| crystal | symmetry | system | functional | remark | result |
|---|---|---|---|---|---|
| Ru2Rh2Pt | P-3m1 | - | ML-r²SCAN | - | plasma energy 7.43 eV |
| Ba(110) in contact with delafossite-structured CuAlO2(01−12) | - | - | ML-r2SCAN+rVV10 with HSE06 band edges | - | Schottky barrier Φ_n 0.90 eV |
| CdSi2 | P-3m1, trigonal | - | ML-r²SCAN | - | resistivity ρ at 300 K 12.2 μΩ-cm |
| Ca-Si-Ge-O glass (cation ratio Ca:Si:Ge = 51:32:17) | - | - | ML-r²SCAN | a learned potential made the glass | static dielectric constant 9.5 |
| glassy cobalt-iron-boron (61 at.% Co, 31 at.% Fe and 8 at.% B) | - | - | ML-r²SCAN | a learned potential made the glass | formation energy 0.06 eV per atom |
| Zn15Te4S11 | P21, monoclinic | (100) facet | ML-r²SCAN | - | surface energy 0.38 J/m² |
| Zr4RuIr3 | I4/mmm, tetragonal | - | ML-r²SCAN | - | estimated band gap E_g 0.00 eV |
| gallium-germanium-selenium glass (25 at.% Ga, 3 at.% Ge and 72 at.% Se) | - | - | ML-r2SCAN+rVV10 | a learned potential made the glass | formation energy -0.35 eV per atom |
| Ba8Ga3Pt2 | C2/m, monoclinic | - | ML-r²SCAN | - | estimated band gap E_g 0.00 eV |
| Cd2Ga2Te5 | P21, monoclinic | - | ML-r²SCAN | - | high-frequency dielectric constant ε_∞ (r2SCAN) 8.3 |
| GaAs0.5625Sb0.4375/In0.3125Al0.6875As0.8125Sb0.1875 on InP(001) | - | - | ML-HSE06+SOC | this method failed a lab check | E_c(second layer) - E_c(first layer) 0.35 eV |
| SrAlPO | Cm, monoclinic | - | ML-HSE06 | - | electronic dielectric constant 5.05 |
| Si21.2Al20.4O29.2N29.2 glass | - | - | ML-r2SCAN+rVV10 | a learned potential made the glass | elastic modulus 184 GPa |
| Mg2TaNb3O12 | P-1, triclinic | - | ML-r²SCAN | - | electron effective mass m* 3.2 m_e |
| HgSc16Ge7Se32 | P-43m, cubic | (100) facet | ML-r²SCAN | - | E_vac − E_VBM 4.87 eV |
| amorphous Nb0.6Sc0.4O2.1 on 4H-SiC | - | - | ML-r2SCAN with hybrid band edges | a learned potential made the glass; this method failed a lab check | ΔE_c (barrier for electrons) -0.13 eV |